Surrogate-model predictions

crystal, system, theory, remark, +1/0 thermodynamic level (from VBM) [eV]
α-quartz SiO2, one Nb atom in place of a host Si atom immediately neighbouring Ge occupying one Si site, surrogate HSE06, shallow levels aren't counted, 4.47